Estimates for ideal, clean interfaces

1. Ce(001) on LaScO$_3$(100): estimated r2SCAN+rVV10 (remark: this method failed a lab check: a work of adhesion's change between two substrates) work of separation 1.7 J/m²
2. BeS(100) grown on ZnAl$_2$Se$_4$(100): estimated r2SCAN+rVV10 work of separation 0.8 J/m²
3. Cu(100) grown on CrB(111): estimated r2SCAN+rVV10 work of separation 3.7 J/m²
4. Im-3m Cr(110) on P4/mbm KAlF4(001): estimated r2SCAN+rVV10 (remark: this method failed a lab check: work of separation) work of separation 0.1 J/m²
5. Na(100) grown on Na$_2$PtO$_2$(010): estimated r2SCAN+rVV10 (remark: this method failed a lab check: work of separation) work of separation 0.6 J/m²
6. MgGeP$_2$(001) grown on LaOF(001): estimated r2SCAN+rVV10 work of separation 1.4 J/m²
7. YbPd(110) grown on ZrNi$_3$(10$\bar{1}$0): estimated r2SCAN+rVV10 work of separation 3 J/m²
8. Ni$_3$Sn$_4$(001) grown on AlB2-type YSi$_2$(10$\bar{1}$0): estimated r2SCAN+rVV10 work of separation 2.1 J/m²
9. ZrSiO$_4$(100) grown on Ba$_2$ZnN$_2$(110): estimated r2SCAN+rVV10 work of separation 0.7 J/m²
10. Ti(0001) on Ti-terminated Ti$_3$SiC$_2$(0001): estimated r2SCAN+rVV10 (remark: this method has passed no lab check, and failed one on pairs that react) work of separation 4.1 J/m²
11. Mo$_3$Te$_4$(10$\bar{1}$1) grown on LiCl(100): estimated r2SCAN+rVV10 (remark: this method failed a lab check: work of separation) work of separation 0.3 J/m²
12. Pnma Ir2Si(001) on P6/mmm VB2(10-12): estimated r2SCAN+rVV10 work of separation 4.4 J/m²
13. SiTe$_2$(01$\bar{1}$1) grown on TaAs(001): estimated r2SCAN+rVV10 work of separation 3.4 J/m²
14. P42/mnm TiO2(110) on Cmc21 Ag2GeS3(010): estimated r2SCAN+rVV10 work of separation 0.7 J/m²
15. Mg(0001) on VN(110): estimated r2SCAN+rVV10 (remark: this method has passed no lab check, and failed one on pairs that react) work of separation 2.4 J/m²
16. Pt$_3$Si(11$\bar{1}$) grown on ScSb(100): estimated r2SCAN+rVV10 work of separation 2.4 J/m²
17. Au(100) grown on YPd$_3$(110): estimated r2SCAN+rVV10 work of separation 3 J/m²
18. Au(100) grown on Hf$_3$AlN(010): estimated r2SCAN+rVV10 work of separation 4.3 J/m²
19. Rh(100) grown on Y$_2$C(10$\bar{1}$4): estimated r2SCAN+rVV10 work of separation 3.8 J/m²
20. P63/mmc V2AlC(0001) on P21/m PbTi3O7(001): estimated r2SCAN+rVV10 (remark: this method failed a lab check: work of separation) work of separation 3 J/m²
21. R-3m LaCuO2(01-12) on C2/m Gd3BiO3(100): estimated r2SCAN+rVV10 work of separation 1.3 J/m²
22. TaRu(101) grown on MgSc$_2$S$_4$(110): estimated r2SCAN+rVV10 (remark: this method failed a lab check: work of separation) work of separation 1.7 J/m²
23. HfTe$_3$(001) grown on Ba$_2$ZnAs$_2$(010): estimated r2SCAN+rVV10 (remark: this method failed a lab check: work of separation) work of separation 0.6 J/m²
24. Ta$_2$AlC(0001) grown on SrAg$_5$(0001): estimated r2SCAN+rVV10 work of separation 3.2 J/m²